Estimated by a model fitted to DFT

- tetragonal CdSnP$_2$ (110)/orthorhombic SrHfO$_3$ (001) stack: estimated r2SCAN+rVV10 ideal work of separation (W$_{sep}$) 1.17 J/m²
- tetragonal Ta$_5$Si$_3$ (211)/orthorhombic NiGe (001) stack: estimated r2SCAN+rVV10 ideal work of separation (W$_{sep}$) 3.46 J/m²
- Ir (001) on top of Ta$_2$C (01−11) (anti-CdI2 type): estimated r2SCAN+rVV10 (remark: this method has passed no lab check, and failed one on pairs that react) separation work 5.4 J/m²
- cubic BP (110)/orthorhombic RbO (001) stack: estimated r2SCAN+rVV10 ideal work of separation (W$_{sep}$) 0.41 J/m²
- K (110) on top of NbN (001) (rock salt type): estimated r2SCAN+rVV10 (remark: this method has passed no lab check, and failed one on pairs that react) separation work 0.65 J/m²
- trigonal Sc$_2$C (0001)/tetragonal CoSn$_2$ (110) stack: estimated r2SCAN+rVV10 ideal work of separation (W$_{sep}$) 2.48 J/m²
- hexagonal Zr (0001)/rhombohedral Ni$_3$S$_2$ (10-11) stack: estimated r2SCAN+rVV10 ideal work of separation (W$_{sep}$) 3.6 J/m²
- cubic BaSnO$_3$ (100)/tetragonal AgIn$_5$Se$_8$ (001) stack: estimated r2SCAN+rVV10 ideal work of separation (W$_{sep}$) 0.71 J/m²